# Neural-network predictions for materials that may not exist (not simulated directly)

CuPtF6 [P-1] by ML-PBEsol+U -> reflectivity below the band gap 0.09
O₆PdSe₂Sr [C2/c] by ML-HSE06 -> reflectivity below the band gap 0.09
AsCa₃P [P2₁/c] by ML-HSE06 -> reflectivity below the band gap 0.21
AcNbO₄ [Cmc2₁] by ML-r2SCAN -> reflectivity below the band gap 0.14
Y2Se2S [Cmcm] by ML-r2SCAN -> reflectivity below the band gap 0.21
CaCdO₅S₂Zr [P4mm] by ML-HSE06 -> reflectivity below the band gap 0.12
OSeTi [P4/nmm] by ML-r2SCAN -> reflectivity below the band gap 0.34
CoO₄PRb [Cmce] by ML-r2SCAN and HSE06 -> reflectivity below the band gap 0.051
Ca₄OPSb [I4mm] by ML-r2SCAN -> reflectivity below the band gap 0.20
Li₂Nb₂O₉RbRu [R3c] by ML-r2SCAN -> reflectivity below the band gap 0.21
NaO₅UY [Pbcm] by ML-HSE06 -> reflectivity below the band gap 0.10
Gd₂In₄Te₉ [P3̄c1] by ML-HSE06 -> reflectivity below the band gap 0.31
K3LuSi2O7 [P63/mmc] by ML-HSE06 -> reflectivity below the band gap 0.053
BaS3O9 [P42/n] by ML-HSE06 -> reflectivity below the band gap 0.048
CdO₆Rb₂Si₂ [Cc] by ML-HSE06 -> reflectivity below the band gap 0.053
Ba₄P₄Sn [P4₂/nmc] by ML-r2SCAN and r2SCAN+rVV10 -> reflectivity below the band gap 0.23
Bi₂La₂O₁₂Ti₃ [Pc] by ML-HSE06 -> reflectivity below the band gap 0.16
CdO₄Pb₂ [I4₁/a] by ML-HSE06 -> reflectivity below the band gap 0.17
Se₂Te₂Tl₃V [Cmm2] by ML-HSE06 -> reflectivity below the band gap 0.24
Ag₃Al₂SSe₅V [C2/c] by ML-r2SCAN -> reflectivity below the band gap 0.22
CeClO₄V [Cmcm] by ML-r2SCAN+U and HSE06 -> reflectivity below the band gap 0.13
LaYMgO4 [P4/nmm] by ML-r2SCAN and HSE06 -> reflectivity below the band gap 0.10
BaCo₂F₂O₇P₂ [Pmmn] by ML-r2SCAN+U and HSE06 -> reflectivity below the band gap 0.062
BrCl₃Cs₃F₄K [I4/mmm] by ML-HSE06 -> reflectivity below the band gap 0.056
Na2CdSn2S6 [Cc] by ML-r2SCAN -> reflectivity below the band gap 0.13
Ba3Ni9Ga4O16F4 [P422] by ML-HSE06 -> reflectivity below the band gap 0.11
AgCaLaSe₂Te [Cmcm] by ML-r2SCAN and r2SCAN+rVV10 -> reflectivity below the band gap 0.20
Al₂CdSe₄ [I4̄] by ML-HSE06 -> reflectivity below the band gap 0.16
GaLi₃S₄ [I4̄2m] by ML-HSE06 -> reflectivity below the band gap 0.11
Au₂F₈Zn [I422] by ML-r2SCAN -> reflectivity below the band gap 0.063
ordered Cs₁.₈Rb₁.₂Zn₂F₇ [Immm] by ML-r2SCAN -> reflectivity below the band gap 0.044
F₁₇ILi₂Pa₂Sc₂ [P3] by ML-r2SCAN and HSE06 -> reflectivity below the band gap 0.053